{"formula": "a-LaSiOxNy (La:Si = 89:11, O:N = 69:31)", "xc": "ML-r2SCAN with HSE06's shift", "remark": "a learned potential made the glass; this method failed a lab check", "predicted E_Tauc [eV]": 3.08}
{"formula": "amorphous S38Si30Se32", "xc": "ML-r2SCAN with HSE06's shift", "remark": "a learned potential made the glass; this method failed a lab check", "predicted E_Tauc [eV]": 2.84}
{"formula": "amorphous Si53K41Ca6 oxynitride with 49% N", "xc": "ML-r2SCAN with HSE06's shift", "remark": "a learned potential made the glass; this method failed a lab check", "predicted E_Tauc [eV]": 4.17}
{"formula": "a-SiBPOxNy (Si:B:P = 52:40:8, O:N = 55:45)", "xc": "ML-r2SCAN with HSE06's shift", "remark": "a learned potential made the glass; this method failed a lab check", "predicted E_Tauc [eV]": 5.13}
{"formula": "a-TeAlTiBOxNy (Te:Al:Ti:B = 51:32:11:6, O:N = 54:46)", "xc": "ML-r2SCAN with HSE06's shift", "remark": "a learned potential made the glass; this method failed a lab check", "predicted E_Tauc [eV]": 2.74}
{"formula": "a-Ga0.45Sn0.43W0.12O1.895", "xc": "ML-r2SCAN with HSE06's shift", "remark": "a learned potential made the glass; this method failed a lab check", "predicted E_Tauc [eV]": 3.35}
{"formula": "amorphous Si78Y17Nb5 oxide", "xc": "ML-r2SCAN with HSE06's shift", "remark": "a learned potential made the glass; this method failed a lab check", "predicted E_Tauc [eV]": 5.18}
{"formula": "a-As44Ge35S21", "xc": "ML-r2SCAN with HSE06's shift", "remark": "a learned potential made the glass; this method failed a lab check", "predicted E_Tauc [eV]": 0.72}
{"formula": "a-As93Ge3Sb4", "xc": "ML-r2SCAN with HSE06's shift", "remark": "a learned potential made the glass; this method failed a lab check", "predicted E_Tauc [eV]": 0.85}
{"formula": "amorphous Si68Al20Ti12 oxide", "xc": "ML-r2SCAN with HSE06's shift", "remark": "a learned potential made the glass; this method failed a lab check", "predicted E_Tauc [eV]": 4.64}
{"formula": "a-Si0.77Ba0.15Zr0.08O1.85", "xc": "ML-r2SCAN with HSE06's shift", "remark": "a learned potential made the glass; this method failed a lab check", "predicted E_Tauc [eV]": 5.99}
{"formula": "a-Fe27Hf41Te32", "xc": "ML-r2SCAN with HSE06's shift", "remark": "a learned potential made the glass; this method failed a lab check", "predicted E_Tauc [eV]": 2.26}
{"formula": "a-P44Sb14Te42", "xc": "ML-r2SCAN with HSE06's shift", "remark": "a learned potential made the glass; this method failed a lab check", "predicted E_Tauc [eV]": 0.56}
{"formula": "a-Si0.42Zr0.26Mg0.23P0.09O1.815", "xc": "ML-r2SCAN with HSE06's shift", "remark": "a learned potential made the glass; this method failed a lab check", "predicted E_Tauc [eV]": 5.77}
{"formula": "amorphous Si18As14Se68", "xc": "ML-r2SCAN with HSE06's shift", "remark": "a learned potential made the glass; this method failed a lab check", "predicted E_Tauc [eV]": 1.95}
{"formula": "amorphous Ta46Pt36Hf18 oxide", "xc": "ML-r2SCAN with HSE06's shift", "remark": "a learned potential made the glass; this method failed a lab check", "predicted E_Tauc [eV]": 4.11}
{"formula": "amorphous Al97B3 oxynitride with 20% N", "xc": "ML-r2SCAN with HSE06's shift", "remark": "a learned potential made the glass; this method failed a lab check", "predicted E_Tauc [eV]": 4.85}
{"formula": "a-AlSiLaOxNy (Al:Si:La = 46:29:25, O:N = 50:50)", "xc": "ML-r2SCAN with HSE06's shift", "remark": "a learned potential made the glass; this method failed a lab check", "predicted E_Tauc [eV]": 4.28}
{"formula": "a-Te0.57Ge0.43O2", "xc": "ML-r2SCAN with HSE06's shift", "remark": "a learned potential made the glass; this method failed a lab check", "predicted E_Tauc [eV]": 3.84}
{"formula": "a-Hf0.41Sr0.23Al0.22Si0.14O1.66", "xc": "ML-r2SCAN with HSE06's shift", "remark": "a learned potential made the glass; this method failed a lab check", "predicted E_Tauc [eV]": 5.78}
{"formula": "amorphous Co57Ta43 oxide", "xc": "ML-r2SCAN with HSE06's shift", "remark": "a learned potential made the glass; this method failed a lab check", "predicted E_Tauc [eV]": 4.27}
{"formula": "a-Ge49S9Te42", "xc": "ML-r2SCAN with HSE06's shift", "remark": "a learned potential made the glass; this method failed a lab check", "predicted E_Tauc [eV]": 0.38}
{"formula": "a-Ta0.54Nb0.25Bi0.21O2.29", "xc": "ML-r2SCAN with HSE06's shift", "remark": "a learned potential made the glass; this method failed a lab check", "predicted E_Tauc [eV]": 4.19}
{"formula": "a-Se43Ta57", "xc": "ML-r2SCAN with HSE06's shift", "remark": "a learned potential made the glass; this method failed a lab check", "predicted E_Tauc [eV]": 2.40}
{"formula": "amorphous Zr53Ti36Co11 oxide", "xc": "ML-r2SCAN with HSE06's shift", "remark": "a learned potential made the glass; this method failed a lab check", "predicted E_Tauc [eV]": 4.21}
{"formula": "amorphous Mg27W25Sb25In23 oxide", "xc": "ML-r2SCAN with HSE06's shift", "remark": "a learned potential made the glass; this method failed a lab check", "predicted E_Tauc [eV]": 3.93}
{"formula": "amorphous Mo65La35 oxide", "xc": "ML-r2SCAN with HSE06's shift", "remark": "a learned potential made the glass; this method failed a lab check", "predicted E_Tauc [eV]": 4.21}
{"formula": "a-Si0.35B0.3Al0.2Mg0.15O1.6", "xc": "ML-r2SCAN with HSE06's shift", "remark": "a learned potential made the glass; this method failed a lab check", "predicted E_Tauc [eV]": 6.81}
{"formula": "amorphous Al92Hf8 oxynitride with 55% N", "xc": "ML-r2SCAN with HSE06's shift", "remark": "a learned potential made the glass; this method failed a lab check", "predicted E_Tauc [eV]": 4.11}
{"formula": "a-Ta0.61Zr0.3Al0.09O2.26", "xc": "ML-r2SCAN with HSE06's shift", "remark": "a learned potential made the glass; this method failed a lab check", "predicted E_Tauc [eV]": 4.78}
{"formula": "a-Ta0.52La0.31Hf0.11Si0.06O2.105", "xc": "ML-r2SCAN with HSE06's shift", "remark": "a learned potential made the glass; this method failed a lab check", "predicted E_Tauc [eV]": 5.00}
{"formula": "a-Hf0.9Nb0.1O2.05", "xc": "ML-r2SCAN with HSE06's shift", "remark": "a learned potential made the glass; this method failed a lab check", "predicted E_Tauc [eV]": 4.52}